P63/mmc ZrNi3(0001) on P-3m1 Er2O2Se(0001)
functional: ML-r²SCAN+rVV10
remark: this method failed a lab check
ideal work of separation (W$_{sep}$): 1.66 J/m^2

FeCo (110) deposited on BaAl$_2$O$_4$ (0001), lattice match 2
functional: ML-r²SCAN+rVV10
remark: this method failed a lab check
ideal work of separation (W$_{sep}$): 1.61 J/m^2

ZrRh$_3$ (111) deposited on Na$_2$Se (111)
functional: ML-r²SCAN+rVV10
remark: this method failed a lab check
ideal work of separation (W$_{sep}$): 0.88 J/m^2

C2 BaTi2O5(001) on I-42d CuGaS2(110)
functional: ML-r²SCAN+rVV10
remark: this method failed a lab check
ideal work of separation (W$_{sep}$): 0.73 J/m^2

Fm-3m CdF2(111) on Pnma LaAsTe(100)
functional: ML-r²SCAN+rVV10
remark: this method failed a lab check
ideal work of separation (W$_{sep}$): 0.96 J/m^2

TiC (100) deposited on Te$_3$SeO$_8$ (001)
functional: ML-r²SCAN+rVV10
remark: this method failed a lab check
ideal work of separation (W$_{sep}$): 0.53 J/m^2

Immm Na2PtO2(011) on F-43m ZnS(110)
functional: ML-r²SCAN+rVV10
remark: this method failed a lab check
ideal work of separation (W$_{sep}$): 0.37 J/m^2

P-3m1 Ti2O(01-11) on P-3m1 MgO2H2(0001)
functional: ML-r²SCAN+rVV10
remark: this method failed a lab check
ideal work of separation (W$_{sep}$): 0.65 J/m^2

AgAlSe$_2$ (110) deposited on RbLuSe$_2$ (10-14)
functional: ML-r²SCAN+rVV10
remark: this method failed a lab check
ideal work of separation (W$_{sep}$): 0.55 J/m^2

PtCoO$_2$ (0001) deposited on InGaAs$_2$ (100) [zincblende (110)]
functional: ML-r²SCAN+rVV10
remark: this method failed a lab check
ideal work of separation (W$_{sep}$): 3.59 J/m^2

tetragonal MoO$_2$ (100) deposited on PbS (100)
functional: ML-r²SCAN+rVV10
remark: this method failed a lab check
ideal work of separation (W$_{sep}$): 0.37 J/m^2

Cu (100) deposited on SrH$_2$ (100)
functional: ML-r²SCAN+rVV10
remark: this method failed a lab check
ideal work of separation (W$_{sep}$): 1.53 J/m^2

Pnma Ca2GeO4(100) on Fm-3m Ni(100), fit 3
functional: ML-r²SCAN+rVV10
remark: this method failed a lab check
ideal work of separation (W$_{sep}$): 1.38 J/m^2

Pd$_4$Se (100) deposited on Ru (10-11), lattice match 3
functional: ML-r²SCAN+rVV10
remark: this method failed a lab check
ideal work of separation (W$_{sep}$): 4.50 J/m^2

C2/m Pt3Si(110) on Pca21 PtGeSe(010)
functional: ML-r²SCAN+rVV10
remark: this method failed a lab check
ideal work of separation (W$_{sep}$): 1.77 J/m^2

Zr$_3$AlN (021) deposited on MgF$_2$ (100)
functional: ML-r²SCAN+rVV10
remark: this method failed a lab check
ideal work of separation (W$_{sep}$): 0.94 J/m^2

P4/mmm CuAu(101) on P-421m BaS3(001), fit 2
functional: ML-r²SCAN+rVV10
remark: this method failed a lab check
ideal work of separation (W$_{sep}$): 1.08 J/m^2

Ru$_2$B$_3$ (10-12) deposited on RbH (100)
functional: ML-r²SCAN+rVV10
remark: this method failed a lab check
ideal work of separation (W$_{sep}$): 1.18 J/m^2

CaCN$_2$ (01-12) deposited on CaZn$_2$As$_2$ (0001), lattice match 3
functional: ML-r²SCAN+rVV10
remark: this method failed a lab check
ideal work of separation (W$_{sep}$): 0.68 J/m^2

R-3m NaLuS2(0001) on I-42m Cu2CdSiTe4(110)
functional: ML-r²SCAN+rVV10
remark: this method failed a lab check
ideal work of separation (W$_{sep}$): 0.44 J/m^2

Sr$_3$V$_2$O$_8$ (01-12) deposited on Ti$_4$O$_5$ (101)
functional: ML-r²SCAN+rVV10
remark: this method failed a lab check
ideal work of separation (W$_{sep}$): 2.22 J/m^2

Y$_2$MoO$_6$ (010) deposited on RbH (100)
functional: ML-r²SCAN+rVV10
remark: this method failed a lab check
ideal work of separation (W$_{sep}$): 0.61 J/m^2

InN (10-10) deposited on B (01-12)
functional: ML-r²SCAN+rVV10
remark: this method failed a lab check
ideal work of separation (W$_{sep}$): 3.04 J/m^2

Fm-3m SrF2(111) on Fm-3m Ca2Si(111)
functional: ML-r²SCAN+rVV10
remark: this method failed a lab check
ideal work of separation (W$_{sep}$): 0.55 J/m^2

MgS (100) deposited on Mg (10-10), lattice match 2
functional: ML-r²SCAN+rVV10
remark: this method failed a lab check
ideal work of separation (W$_{sep}$): 0.58 J/m^2

TaTe$_2$ (20-1) deposited on Bi$_{12}$SiO$_{20}$ (100)
functional: ML-r²SCAN+rVV10
remark: this method failed a lab check
ideal work of separation (W$_{sep}$): 0.31 J/m^2

LiRhO$_2$ (0001) deposited on cubic CdS (110)
functional: ML-r²SCAN+rVV10
remark: this method failed a lab check
ideal work of separation (W$_{sep}$): 0.59 J/m^2

Fd-3m MgSc2S4(100) on F-43m ZnTe(110)
functional: ML-r²SCAN+rVV10
remark: this method failed a lab check
ideal work of separation (W$_{sep}$): 0.55 J/m^2

Pbcn AlTaO4(010) on P4/nmm TaMoN(001)
functional: ML-r²SCAN+rVV10
remark: this method failed a lab check
ideal work of separation (W$_{sep}$): 1.92 J/m^2

VN (100) deposited on Ho$_2$O$_2$Se (0001)
functional: ML-r²SCAN+rVV10
remark: this method failed a lab check
ideal work of separation (W$_{sep}$): 1.35 J/m^2

P-421c Pd4Se(100) on P42/mnm MoO2(101), fit 2
functional: ML-r²SCAN+rVV10
remark: this method failed a lab check
ideal work of separation (W$_{sep}$): 2.49 J/m^2

Th$_3$N$_4$ (0001) deposited on Bi$_2$GeTe$_4$ (0001)
functional: ML-r²SCAN+rVV10
remark: this method failed a lab check
ideal work of separation (W$_{sep}$): 0.40 J/m^2